Q: What does an ML model of the study of adsorption in HSE06 (starting from r2SCAN's structures) give for the (001) HfNiGe surface (Pnma)?
A: The adsorption energy of O by HSE06 is -1.96 eV.

Task: estimate the ML-DFT-r2SCAN result for the (001) YSc$_2$AsSe$_3$ surface (P2$_1$/m).
Answer: adsorption energy of OH by r2SCAN -0.04 eV

Task: estimate the ML model of the study of adsorption in HSE06+D4 (starting from r2SCAN's structures) result for the (1$\bar{2}$0) Al$_2$Mo$_9$Pd surface (P1).
Answer: adsorption energy of CO by HSE06+D4 -2.41 eV

Task: estimate the ML model of the study of adsorption in HSE06+D4 (starting from r2SCAN's structures) result for the (110) VWMo surface (I4mm).
Answer: adsorption energy of CO by HSE06+D4 -2.64 eV

Task: estimate the ML model of the study of adsorption in HSE06 (starting from r2SCAN's structures) result for the (100) surface of Ba2Zr3O8 (C2/m).
Answer: adsorption energy of F by HSE06 1.39 eV

Task: estimate the ML-RPBE result for the (131) Lu$_3$Mn$_2$Si$_3$ surface (Cmcm).
Answer: adsorption energy of C by RPBE 1.74 eV

Task: estimate the ML-RPBE result for the (110) ZnInTe surface (Pmm2).
Answer: adsorption energy of C by RPBE 4.43 eV

Task: estimate the ML-RPBE result for the (100) surface of KCoH3 (Pm-3m).
Answer: adsorption energy of O by RPBE 0.23 eV